Surrogate-model predictions

[estimated HSE06] monoclinic Ga2O3, defect pair of a Ni-on-Ga substitution and a S-on-O substitution (remark: shallow levels aren't counted): transition level (+/-) above Ev = 2.2 eV
[ML-estimated HSE06] wurtzite AlN, defect pair of a Ca-on-Al substitution and a Sc-on-Al substitution (remark: shallow levels aren't counted): acceptor level (0/-) above Ev = 1.08 eV
[ML-estimated HSE06] baddeleyite-type HfO2, defect pair of a Fe-on-Hf substitution and an O monovacancy (remark: shallow levels aren't counted): triple donor level (3+/2+) above Ev = 0.12 eV
[ML-predicted HSE06] 3C-GaP, defect pair of a N-on-P substitution and a Ta-on-Ga substitution (remark: shallow levels aren't counted): acceptor level (0/-) above Ev = 2.15 eV
[surrogate HSE06] diamond cubic Si, defect pair of a substitutional Bi dopant and a substitutional Mg dopant (remark: shallow levels aren't counted): acceptor level (0/-) above Ev = 0.34 eV
[surrogate HSE06] wurtzite GaN, defect pair of a Ge-on-Ga substitution and a Ti-on-Ga substitution (remark: shallow levels aren't counted): double donor level (2+/+) above Ev = 2.37 eV
[ML-estimated HSE06] rock-salt MgO, defect pair of a Sn-on-Mg substitution and H in an interstitial position (remark: shallow levels aren't counted): transition level (3+/+) above Ev = 3.42 eV
[surrogate HSE06] ordered Hf0.5Zr0.5O2 in Pc, #7, defect pair of an In-on-Zr substitution and a Sb-on-Zr substitution, ordered alloy phase (remark: shallow levels aren't counted): triple acceptor level (2-/3-) above Ev = 5.45 eV
[estimated HSE06] quartz (O2Si) in P3221, #154, defect pair of an As-on-Si substitution and a Zn-on-Si substitution (remark: shallow levels aren't counted): transition level (-/3-) above Ev = 6.29 eV
[ML-predicted HSE06] zinc-blende InP in F-43m, #216, defect pair of a Sn-on-In substitution and Co in an interstitial position (remark: shallow levels aren't counted): double donor level (2+/+) above Ev = 1.29 eV
[ML-predicted HSE06] rutile SnO2 in P42/mnm, Si on Sn's site next to a vacancy of O (remark: shallow levels aren't counted): double donor level (2+/+) above Ev = 2.79 eV
[estimated HSE06] bixbyite In2O3 in Ia-3, #206, defect pair of a C-on-O substitution and a Ca-on-In substitution (remark: shallow levels aren't counted): transition level (5+/3+) above Ev = 2.01 eV
[surrogate HSE06] tetragonal O3SrTi in I4/mcm, #140, defect pair of a C-on-O substitution and Cl in an interstitial position (remark: shallow levels aren't counted): acceptor level (0/-) above Ev = 2.72 eV
[ML-HSE06] hexagonal BN, defect pair of a Sc-on-B substitution and Ni in an interstitial position (remark: shallow levels aren't counted): acceptor level (0/-) above Ev = 4.77 eV
[ML-estimated HSE06] 4H-CSi, defect pair of a Bi-on-C substitution and a C monovacancy (remark: shallow levels aren't counted): double acceptor level (-/2-) above Ev = 3.13 eV
[ML-estimated HSE06] O4SiZr in I41/amd, #141, defect pair of a Cd-on-Si substitution and a F-on-O substitution (remark: shallow levels aren't counted): acceptor level (0/-) above Ev = 1.39 eV